Machine-learning estimates, not calculations

{"formula": "cubic Sc2O3", "case": "Co_i-Cu_i complex", "xc": "ML-estimated HSE06", "binding energy (positive if they attract) (Co_i(+2) + Cu_i(+1) → Co_i–Cu_i(+3)) [eV]": -0.2}
{"formula": "zinc-blende BAs", "case": "single B vacancy in the first coordination shell of a single O atom replacing As", "xc": "surrogate HSE06", "binding energy for all-neutral constituents [eV]": 2.2}
{"formula": "2H-WSe2", "case": "Ga on Se's site next to Mg on W's site", "xc": "surrogate HSE06", "binding energy (positive if they attract) (Ga_Se(0) + Mg_W(0) → Ga_Se–Mg_W(0)) [eV]": 1.34}
{"formula": "alpha-Al2O3", "sg": "R-3c", "case": "P_O-P_O pair", "xc": "ML-predicted HSE06", "fixed-charge binding energy for P_O(+2) + P_O(+2) → P_O–P_O(+4) [eV]": 2.34}
{"formula": "w-AlN", "case": "Si at a site normally held by N with As on the Al sublattice as its nearest neighbour", "xc": "ML-predicted HSE06", "binding energy of the pair in charge state +5 [eV]": -1.19}
{"formula": "beta-Ga2O3", "case": "Ca on the Ga sublattice and substitutional Mg on the Ga site side by side", "xc": "estimated HSE06", "neutral binding energy [eV]": 0.55}
{"formula": "hafnon, HfSiO4", "case": "Cu on Si's site next to Re on Hf's site", "xc": "estimated HSE06", "energy lowering upon pairing, Cu_Si(-3) + Re_Hf(+1) → Cu_Si–Re_Hf(-2) [eV]": 1.59}
{"formula": "rock-salt MgO", "case": "complex of Na in place of one Mg atom and a F_i interstitial", "xc": "ML-predicted HSE06", "pair binding energy (Na_Mg(-1) + F_i(0) → Na_Mg–F_i(-1)) [eV]": 0.54}
{"formula": "α-quartz SiO2", "case": "V_Si-Na_i complex", "xc": "ML-HSE06", "binding energy for all-neutral constituents [eV]": 5.52}
{"formula": "silicon", "case": "1NN complex of Al substituting for Si with the Na_i defect", "xc": "surrogate HSE06", "binding energy with the Fermi level at the conduction band's bottom [eV]": 0.57}
{"formula": "wurtzite BeO", "case": "Ag on Be's site next to interstitial K", "xc": "estimated HSE06", "binding energy with pair and constituents neutral [eV]": 7.43}
{"formula": "monoclinic HfO2", "sg": "P21/c", "case": "Nb replacing a Hf atom beside In substituting for Hf", "xc": "ML-estimated HSE06", "binding energy (positive if they attract) (between neutral defects) [eV]": 3.52}
{"formula": "zinc-blende GaAs", "sg": "F-43m", "case": "one Ti atom in place of a host Ga atom in the first coordination shell of one W atom in place of a host Ga atom", "xc": "estimated HSE06", "binding energy of the -1 complex [eV]": 0.24}
{"formula": "zinc-blende GaP", "sg": "F-43m", "case": "single Si atom replacing Ga as a nearest neighbour of the O_i defect", "xc": "ML-HSE06", "binding energy (positive if they attract) (between neutral defects) [eV]": 0.32}
{"formula": "zinc-blende SiGe", "sg": "F-43m", "case": "one Bi atom in place of a host Si atom next to an extra N atom between lattice sites, an ordered alloy", "xc": "ML-predicted HSE06", "binding energy (positive if they attract) (Bi_Si(+1) + N_i(-1) → Bi_Si–N_i(0)) [eV]": 0.66}
{"formula": "rhombohedral LaAlO3", "case": "one In atom in place of a host La atom next to the Y_Al substitutional defect", "xc": "ML-HSE06", "binding energy (positive if they attract) (In_La(+1) + Y_Al(+1) → In_La–Y_Al(+2)) [eV]": 0.51}
{"formula": "β-Si3N4", "case": "Hf on Si's site next to Y on Si's site", "xc": "surrogate HSE06", "binding energy for Hf_Si(0) + Y_Si(+1) → Hf_Si–Y_Si(+1) [eV]": 0.39}
{"formula": "zinc-blende AlAs", "case": "one Al atom in an interstitial position with a vacant As site as its nearest neighbour", "xc": "ML-predicted HSE06", "fixed-charge binding energy for v_As(+1) + Al_i(+1) → v_As–Al_i(+2) [eV]": 1.94}
{"formula": "bixbyite Y2O3", "case": "nearest-neighbor pair of N on the O site and Li substituting for Y", "xc": "surrogate HSE06", "binding energy with pair and constituents neutral [eV]": 3.48}
{"formula": "4H-SiC", "case": "Na on Si's site next to Zn on Si's site", "xc": "ML-HSE06", "energy gain upon Na_Si(-3) + Zn_Si(-2) → Na_Si–Zn_Si(-5) [eV]": -2.33}
{"formula": "cubic BN", "case": "Be_B-La_B pair", "xc": "ML-estimated HSE06", "E_B (neutral) [eV]": 1.81}
{"formula": "wurtzite GaN", "sg": "P63mc", "case": "C on Ga's site next to Hf on Ga's site", "xc": "ML-estimated HSE06", "binding energy (positive if they attract) (C_Ga(+1) + Hf_Ga(+1) + e⁻ → C_Ga–Hf_Ga(+1)) [eV]": 0.55}
{"formula": "sinoite (Si2N2O)", "case": "1NN complex of the Ag-on-Si substitution with Fe occupying one Si site", "xc": "ML-predicted HSE06", "binding energy (positive if they attract) (Ag_Si(-2) + Fe_Si(-1) → Ag_Si–Fe_Si(-3)) [eV]": -0.7}
{"formula": "zinc-blende ZnSe", "case": "C_i interstitial next to a F_i interstitial", "xc": "ML-HSE06", "binding energy (positive if they attract) (Fermi level at the valence band's top) [eV]": 1.25}